Estimates from a network trained on simulations for possibly hypothetical materials (not first-principles results)

With ML-r²SCAN+rVV10, we obtain for V2MoSe2S4 (space group P3m1, no. 156) a bulk modulus of 48 GPa.
Calculations on the ML WSSe (S side down)/Cu3Au(111) interface with ML-r²SCAN+rVV10 yield a unrelaxed work of separation of 0.7 J/m².